# Neural-network predictions for real and hypothetical materials (not simulated directly)

- Ba2CaO3 (P-3m1), Al(i): an ML model of the study of a defect (r²SCAN, against HSE06's band edges) (remark: further charges may be stable) defect's formation energy in mid-gap, under the growth that favours it -1.65 eV